Approximate values from a learned model for materials that may not exist (not calculations).

Cd2MgS3 [No. 120], S-on-Cd antisite, at the allowed chemical potentials that minimize its formation energy
functional: ML-r2SCAN+rVV10 with HSE06 band edges
remark: further charges may be stable
formation energy (EF = Eg/2): 2.3 eV

Al [P63/mmc], dilute Y solute
functional: ML-r²SCAN
solution energy relative to the elemental solute: -0.7 eV

CuGe2As3 [Cc], (010) surface
functional: ML-r²SCAN
surface energy γ: 0.7 J/m^2

GaOF [No. 62]
functional: ML-r²SCAN
formation energy: -2.4 eV atom⁻¹

Ag3ScGeO5 [No. 12]
functional: ML-r²SCAN
ε(0): 12

RbF (rubidium fluoride) [No. 225]
functional: ML-r²SCAN
CBM effective mass: 0.5 m0

Pd8AlSb2 [No. 71]
functional: ML-r²SCAN
estimated band gap Eg: 0.0 eV

Cr2SiB2 [No. 65]
functional: ML-r²SCAN
estimated band gap Eg: 0.0 eV